Predictions of a model fitted to DFT for possibly hypothetical materials

ML-r2SCAN meta-GGA run on Au2AgIn (Pmmn) finished: bare plasma frequency ω_pl = 7.94 eV
ML-r2SCAN, from the Fermi surface run on Ir4Sc5Ca5Sr5 (No. 221) finished: mean intraband plasma frequency = 2.14 eV
ML-r2SCAN meta-GGA run on FeZr (No. 221) finished: bare plasma frequency ω_pl = 4.02 eV
ML-r2SCAN meta-GGA run on MoNb4Ti4 (No. 139) finished: bare plasma frequency ω_pl = 4.22 eV
ML-r2SCAN, from the Fermi surface run on Ag2Mg5Ba (No. 71) finished: mean intraband plasma frequency = 5.24 eV
ML-r2SCAN meta-GGA run on Ta2TiSe4 (C2/m) finished: bare plasma frequency ω_pl = 1.59 eV
ML-r2SCAN meta-GGA run on PtCoVNb (No. 47) finished: bare plasma frequency ω_pl = 4.48 eV
ML-r2SCAN meta-GGA run on Ag2PdBa2 (No. 12) finished: bare plasma frequency ω_pl = 2.76 eV
ML-r2SCAN meta-GGA run on Fe9ZrSc2 (No. 166) finished: bare plasma frequency ω_pl = 3.17 eV
ML-r2SCAN+U run on SrLaMnO4 (Cmcm) finished: bare plasma frequency ω_pl = 1.89 eV
ML-r2SCAN meta-GGA run on Al8Ga4Ni9Pt3 (P4/mmm) finished: bare plasma frequency ω_pl = 5.53 eV
ML-r2SCAN meta-GGA run on CoTa14W (Cmmm) finished: bare plasma frequency ω_pl = 5.09 eV
ML-r2SCAN meta-GGA run on Mo4Ru3Nb4 (No. 12) finished: bare plasma frequency ω_pl = 4.46 eV
ML-r2SCAN meta-GGA run on SnZr4Ge (No. 124) finished: bare plasma frequency ω_pl = 3.19 eV
ML-r2SCAN meta-GGA run on Ca9Th2In12Fe2Ni12 (I-43m) finished: bare plasma frequency ω_pl = 2.00 eV
ML-r2SCAN meta-GGA run on Pd3CrNb4C6 (No. 87) finished: bare plasma frequency ω_pl = 2.87 eV
ML-r2SCAN meta-GGA run on Ag2Co9Fe6Mn (No. 99) finished: bare plasma frequency ω_pl = 5.43 eV
ML-r2SCAN meta-GGA run on ZnPtNiCa2 (No. 44) finished: bare plasma frequency ω_pl = 4.75 eV
ML-r2SCAN+rVV10, from the Fermi surface run on Ag2Bi3 (C2/m) finished: mean intraband plasma frequency = 5.43 eV
ML-r2SCAN meta-GGA run on Fe3VZr2 (No. 194) finished: bare plasma frequency ω_pl = 2.64 eV
ML-r2SCAN meta-GGA run on InEu3N (No. 221) finished: bare plasma frequency ω_pl = 2.05 eV
ML-r2SCAN meta-GGA run on PdSnGa3Al2Mg3 (No. 216) finished: bare plasma frequency ω_pl = 5.28 eV
ML-r2SCAN meta-GGA run on RhNi2Mn3 (No. 164) finished: bare plasma frequency ω_pl = 4.44 eV
ML-r2SCAN meta-GGA run on Cr3HfBaSb4 (No. 7) finished: bare plasma frequency ω_pl = 2.02 eV
ML-r2SCAN meta-GGA run on In8RhCe2 (No. 123) finished: bare plasma frequency ω_pl = 3.42 eV
ML-r2SCAN, from the Fermi surface run on Na3Sr3Zn (Imm2) finished: mean intraband plasma frequency = 3.36 eV
ML-r2SCAN meta-GGA run on La12Al2Zn6Si3Pd9 (I4/mmm) finished: bare plasma frequency ω_pl = 2.22 eV
ML-r2SCAN meta-GGA run on Y10Hf3Ti4N12 (Pm) finished: bare plasma frequency ω_pl = 2.39 eV
ML-r2SCAN meta-GGA run on Zn2PaCa4Sb2F4 (No. 12) finished: bare plasma frequency ω_pl = 1.20 eV
ML-r2SCAN meta-GGA run on Al5ZnRu4 (No. 123) finished: bare plasma frequency ω_pl = 5.33 eV
ML-r2SCAN meta-GGA run on Pb3Pt12Cd7Th12Ho2 (No. 156) finished: bare plasma frequency ω_pl = 2.04 eV
ML-r2SCAN, from the Fermi surface run on RbNi2P2 (C2/m) finished: mean intraband plasma frequency = 3.54 eV